Task: estimate the ML-DFT (r2SCAN) result for the (111) surface of LiAl4ReO10 (P-1).
Answer: ionisation energy 7.02 eV

Task: estimate the ML-DFT (r2SCAN) result for the (101) surface of LuMgAlO4 (Pnma).
Answer: ionisation energy 5.42 eV

Q: What does ML-r2SCAN+rVV10 give for the (10-1) surface of Rb2MnCl4 (P21/m)?
A: The ionisation energy is 5.48 eV.

Task: estimate the ML-DFT (r2SCAN) result for the (100) surface of BiZn2O4 (P4/nnc).
Answer: ionisation energy 5.66 eV

Q: What does ML-r2SCAN+rVV10 give for the (001) surface of V2SnO6 (P-1)?
A: The ionisation energy is 5.93 eV.

Task: estimate the ML-r2SCAN+rVV10 result for the (011) surface of Na3MnBr12 (P2_1/c).
Answer: ionisation energy 6.78 eV

Q: What does ML-r2SCAN+U give for the (10-11) surface of KInHgO2 (P-6m2)?
A: The ionisation energy is 4.05 eV.

Q: What does ML-r2SCAN+U give for the (110) surface of Ca2FeNi3PO11 (P-1)?
A: The ionisation energy is 5.61 eV.

Task: estimate the ML-r2SCAN+rVV10 result for the (10-2) surface of Cs2CaSnBr6 (P2_1/c).
Answer: ionisation energy 5.69 eV

Q: What does ML-DFT (r2SCAN) give for the (010) surface of Sc2GaN3 (Cmc2_1)?
A: The ionisation energy is 4.27 eV.

Task: estimate the ML-r2SCAN+rVV10 result for the (100) surface of HfTeS4 (P2/m).
Answer: ionisation energy 6.18 eV

Task: estimate the ML-DFT (r2SCAN) result for the (10-10) surface of Sr7Sn7HgTe7O8 (P6_3).
Answer: ionisation energy 4.27 eV

Task: estimate the ML-r2SCAN+rVV10 result for the (010) surface of MoSiO5 (Pnma).
Answer: ionisation energy 8.51 eV

Task: estimate the ML-DFT (r2SCAN) result for the (210) surface of CaMgSnS4 (P4122).
Answer: ionisation energy 5.72 eV

Q: What does ML-r2SCAN+rVV10 give for the (121) surface of zinc molybdate (I-4)?
A: The ionisation energy is 8.39 eV.

Q: What does ML-r2SCAN+rVV10 give for the (0001) surface of Bi4As2Se3 (P-3m1)?
A: The ionisation energy is 5.91 eV.